Approximate values from a learned model for real and hypothetical materials (not first-principles results):

crystal; space group; functional; result
Bi2PdMg; Cmcm, No. 63; ML-r²SCAN+rVV10; shear modulus 13 GPa
(011) WLa2N3 surface; Immm, No. 71; ML-r2SCAN meta-GGA; surface energy 1.3 J/m²